Neural-network predictions

ML-HSE06 run on potassium metatitanate (space group Cmcm), niobium dopant on a titanium site (Nb_{Ti}) (remark: further charges may be stable) finished: transition level ε(1+/0) measured from the VBM = 4.00 eV
ML-DD-RSH-CAM run on zinc tin trioxide (space group R3c), niobium dopant on a tin site (Nb_{Sn}) (remark: further charges may be stable) finished: transition level ε(1+/0) measured from the VBM = 4.15 eV
ML-r2SCAN with HSE06 band edges run on CaZrV₂O₈ (space group I4̄m2), praseodymium dopant on a calcium site (Pr_{Ca}) (remark: further charges may be stable; 4f levels left out) finished: transition level ε(1+/0) measured from the VBM = 3.52 eV
ML-r2SCAN with HSE06 band edges run on YAM (yttrium aluminium monoclinic), chlorine dopant on an oxygen site (Cl_{O}) (remark: further charges may be stable) finished: transition level ε(1+/0) measured from the VBM = 5.27 eV
ML-DD-RSH-CAM run on Sn₂Se₃S (space group Pm), hydrogen interstitial defect (Hᵢ) (remark: further charges may be stable) finished: transition level ε(1+/0) measured from the VBM = 1.54 eV
ML-DD-RSH-CAM run on Na₃SbO₃ (space group I4̄3m), chromium dopant on an antimony site (Cr_{Sb}) (remark: further charges may be stable) finished: transition level ε(1+/0) measured from the VBM = 1.39 eV
ML-DD-RSH-CAM run on Ba2YTaO6 (space group Fm-3m), O vacancy (remark: further charges may be stable) finished: transition level ε(1+/0) measured from the VBM = 5.12 eV
ML-r2SCAN+rVV10 with HSE06 band edges run on CsK₂RbNa₂Sb₂ (space group P2₁2₁2₁), antimony-site vacancy (V_{Sb}) (remark: further charges may be stable) finished: transition level ε(1+/0) measured from the VBM = 1.26 eV